compound	space group	case	method	remark	result
KSr<sub>3</sub>SbO<sub>6</sub>	No. 15	-	ML-r2SCAN	-	m<sub>h</sub>* 5 m_e
4H-SiC(000-1) covered by Mo<sub>3</sub>Ge	-	-	ML-r2SCAN with HSE06 band edges	this method failed a lab check	electron barrier height 1.5 eV
a-Si<sub>35</sub>As<sub>20</sub>Se<sub>45</sub>	-	-	ML-r2SCAN+rVV10	a learned potential made the glass	modulus of elasticity in tension 22 GPa
ZrTi<sub>4</sub>Co	No. 12	-	ML-r2SCAN	-	bulk modulus B<sub>0</sub> 118 GPa
Lu<sub>4</sub>MnOSe<sub>6</sub>	No. 186	-	ML-r2SCAN	without LO-TO splitting	highest optical phonon frequency at Γ 403 1/cm
LaCuGe<sub>3</sub>	No. 10	-	ML-r2SCAN	-	predicted band gap 0.0 eV
InGaN (31.25% In)/In<sub>0.25</sub>Al<sub>0.4375</sub>Ga<sub>0.3125</sub>N heterojunction, pseudomorphic on AlN(0001)	-	-	ML-HSE06 with spin–orbit coupling	this method failed a lab check	valence-band edge of In<sub>0.3125</sub>Ga<sub>0.6875</sub>N above that of In<sub>0.25</sub>Al<sub>0.4375</sub>Ga<sub>0.3125</sub>N 0.4 eV
Ta<sub>2</sub>Ni<sub>3</sub>S<sub>8</sub>	No. 55	-	ML-r2SCAN	-	average lattice thermal conductivity κ<sub>L</sub> at 300 K without isotope scattering (Boltzmann transport equation, r2SCAN) 17 W/(m·K)
NbIn<sub>5</sub>Pd<sub>4</sub>	No. 123	-	ML-r2SCAN	-	bulk modulus B<sub>0</sub> 127 GPa
IrSb<sub>2</sub>(001)	No. 58	-	ML-r2SCAN+rVV10	-	E<sub>vac</sub> − E<sub>F</sub> 4.7 eV
Sc<sub>2</sub>PdSn	No. 225	Pd–Sc antisite pair, charge: 0	ML-r2SCAN	-	energy cost of swapping two nearby atoms 1.3 eV
trigonal SiTe<sub>2</sub>(01-11)/trigonal Te(10-10)	-	-	ML-r2SCAN+rVV10 with HSE06 band edges	this method failed a lab check	electron barrier height 0.4 eV
Cmcm ZrSi2(021) on Fm-3m KCl(100)	-	-	ML-r2SCAN+rVV10 with HSE06 band edges	this method failed a lab check	electron barrier height 3.3 eV
LuBiO<sub>2</sub>	No. 166	-	ML-PBEsol+U	without LO-TO splitting	highest optical phonon frequency at Γ 536 1/cm
Al2ZnB3Se7	Pc	Se on Al's site, in the growth that favours it most	ML-r2SCAN with HSE06 band edges	further charges may be stable	midgap formation energy 1.9 eV
Rb<sub>2</sub>CdSnCl<sub>6</sub>	No. 225	-	ML-HSE06	-	predicted band gap 2.5 eV
monolayer PtSe2 on Re(10-10)	-	-	ML-r2SCAN+rVV10 with HSE06 band edges	this method failed a lab check	electron barrier height 1.5 eV
Ca<sub>3</sub>Y<sub>2</sub>SiPt<sub>2</sub>Rh	No. 2	-	ML-r2SCAN	-	ω<sub>p</sub> 2.4 eV
cubic FeNi<sub>3</sub>(100) on an orthorhombic Ge<sub>2</sub>ON<sub>2</sub>(100) substrate	-	-	ML-r2SCAN+rVV10	this method failed a lab check	interface separation energy 3.3 J/m²
Ti3Ir2PdSiMg2	Amm2	-	ML-r2SCAN	-	bulk modulus B<sub>0</sub> 159 GPa
Na<sub>2</sub>SrAg<sub>2</sub>Sb<sub>2</sub>(110)	No. 15	-	ML-r2SCAN	-	ionization energy 3.2 eV
Ga<sub>27</sub>P<sub>26</sub>N	No. 1	C<sub>N</sub>	ML-DD-RSH-CAM	further charges may be stable	E(0/−1) - E<sub>VBM</sub> 0.1 eV
RhAu<sub>7</sub>	No. 225	-	ML-r2SCAN	-	bulk modulus B<sub>0</sub> 167 GPa
amorphous Al65Zr35 oxynitride with 69% N	-	-	ML-r2SCAN+rVV10	a learned potential made the glass	modulus of elasticity in tension 176 GPa